At the ML model of the study of adsorption in HSE06+D4 (starting from r2SCAN's structures) level, intermetallic LaMg3TaGa16 (011) in Pnma shows a ΔE_S* (HSE06+D4) of -1.9 eV.

According to ML-r2SCAN+rVV10 with HSE06 band edges, the TiTe2–1L WSSe (Se side down) interface (remark: this method failed a lab check) has an n-type barrier height of 1.6 eV.

According to an ML model of a learned potential, a-Se4S has a density ρ of 3.7 g/cm^3.

At the ML-r2SCAN meta-GGA level, Ta5TiB4CN2 in Cm shows a modulus of rigidity (G) of 218 GPa.

According to ML-r2SCAN+rVV10, Th4SiBi3 (111) in P2/c has a surface energy γ of 1.0 J/m2.

At the ML-r2SCAN with HSE06's shift level, a-Al38.4Ba2O59.6 (remark: a learned potential made the glass; this method failed a lab check) shows an estimated Tauc gap of 5.6 eV.

According to ML-r2SCAN with hybrid band edges, amorphous ScYO3 on InGaSb2 (remark: a learned potential made the glass; this method failed a lab check) has a conduction-edge offset (ScYO3 relative to InGaSb2) of 2.9 eV.

At the ML-r2SCAN meta-GGA level, a neutral Pt vacancy in In16Pt9 in F-43m (Pt-rich) shows an E_f of 0.8 eV.

At the ML-r2SCAN meta-GGA level, Cs3K2CuAs24H6 in P2/m shows a K_0 of 13 GPa.

At the ML-r2SCAN+rVV10 level, a (001) slab of V5Se2 (vanadium selenide) in I4/mmm shows a work function φ of 4.3 eV.

At the ML-HSE06 hybrid DFT level, C5H8O7P2S2 in C2/c shows an estimated E_g of 4.1 eV.

At the ML-r2SCAN meta-GGA level, CsSrP3O9 in P-1 (remark: without LO-TO splitting) shows a maximum zone-center phonon frequency (no LO-TO splitting) of 1305 cm⁻¹.

At the ML-HSE06 hybrid DFT level, a-GeSiSe (atomic ratio Ge:Si:Se = 30:16:54) (remark: a learned potential made the glass) shows an estimated bandgap without tail states of 2.1 eV.

At the ML-r2SCAN meta-GGA level, a-ZrO2 covered by largely disordered HfPb (remark: a learned potential made the glass; this method failed a lab check) shows an effective workfunction Φ_eff of 3.6 eV.

According to ML-r2SCAN+U, Ho8Cr7TeO32 in I222 has a CBM effective mass of 7 m₀.

At the ML-r2SCAN meta-GGA level, intermetallic Pr4Nb3V9Ga8 in Cmmm shows a modulus of rigidity (G) of 53 GPa.

At the ML-HSE06 with spin–orbit coupling level, In0.6875Ga0.3125As0.5625Sb0.4375/In0.9375Al0.0625As on GaSb(110) (remark: this method failed a lab check) shows a conduction band offset (In0.9375Al0.0625As relative to In0.6875Ga0.3125As0.5625Sb0.4375) of -0.2 eV.

According to ML-r2SCAN with HSE06 band edges, NbB on InGaAs2(001) (remark: this method failed a lab check) has an n-type barrier height of 0.0 eV.

According to ML-r2SCAN meta-GGA, intermetallic Sr3Zn2In2Rh7 in I-42m has an E_form of -0.4 eV/atom.

At the ML-r2SCAN+rVV10 level, Co2MnSi(211) (Fm-3m) on a BaTiO3(210) (P4mm) substrate (remark: this method failed a lab check) shows a work per unit area to separate the interface into two free surfaces of 1.8 J/m2.

At the ML-r2SCAN meta-GGA level, intermetallic Ca13Hg2 in P-1 shows a modulus of rigidity (G) of 9 GPa.

At the ML-r2SCAN meta-GGA level, Ti3In2Si (titanium indium silicide) in C222 shows an electron-phonon resistivity at 300 K of 37 uOhm cm.

According to ML-HSE06 with spin–orbit coupling, the InAs1−xPx (x = 0.4375)–InxAl1−xP (x = 0.75) heterointerface, (110) orientation, at the in-plane lattice constant of InP (remark: this method failed a lab check) has a conduction band offset (In0.75Al0.25P relative to InAs0.5625P0.4375) of 0.4 eV.

According to ML-r2SCAN+U, C(SO3)2 in P21/c (at 300 K) has an isotopically pure lattice thermal conductivity of 2.1 W/(m·K).

At the ML-r2SCAN meta-GGA level, MgAl2TeS3 in Cm shows an electronic part of the relative permittivity (ε_el) of 4.9.

According to ML-r2SCAN+rVV10, C20H10O4 in P-1 has a CBM effective mass of 4 m₀.

According to ML-r2SCAN meta-GGA, LiAsF6 (lithium hexafluoroarsenate(V)) in R-3 (for T = 300 K) has an isotopically pure lattice thermal conductivity of 2.2 W/(m·K).

According to ML-r2SCAN meta-GGA, Th5AsTe4 (105) in Immm has a surface energy γ of 0.7 J/m2.

According to ML-r2SCAN+rVV10 with HSE06 band edges, the ZnPtF6(01-12) (R-3)/Ge(111) (Fd-3m) heterojunction has a valence band offset (ZnPtF6 relative to Ge) of -3.2 eV.

At the ML-r2SCAN+rVV10 level, the Au(111)/CaCO3(10−14) interface (remark: this method failed a lab check) shows a reversible work per unit area to separate the interface into two free surfaces of 0.5 J/m2.

According to ML-r2SCAN, quasi-harmonic to first order, Gd3AgTe5 (gadolinium silver telluride) in Cmcm has a mean linear thermal expansion coefficient at 300 K from r2SCAN of 15 ppm/K.

According to ML-r2SCAN+rVV10, amorphous Sn12Ga7Te41S40 (remark: a learned potential made the glass) has a density ρ of 4.7 g/cm^3.